Estimates, from a fitted model

For each compound: ML-estimated shear modulus [GPa]; ML-estimated modulus of compression [GPa]; ML-estimated coefficient of thermal conductivity [W/(m K)]
TaNbMo: 68 230 60
intermetallic Fe₀.₅₈Ni₀.₄₂: 57 150 72
Ge₀.₉₅As₀.₀₅: 43 68 9
KGe0.96C0.04NO: 36 69 4.4
GdTe13: 16 29 4.3
Cu₂Ga₀.₁₂Ge₀.₈₈Se₃: 22 48 1.6
palladium antimonide Pd₃Sb₂: 26 120 15
Si₀.₈₅Fe₀.₁₅O₁.₉₇₂H₀.₀₁₆: 42 77 4.2